In what follows, the ML-estimated heat of formation of ZnSiCl6 is taken as -1.4 eV/atom.
In what follows, the ML-estimated melting temperature of F-43m Ti2PtSb is taken as 1830 K.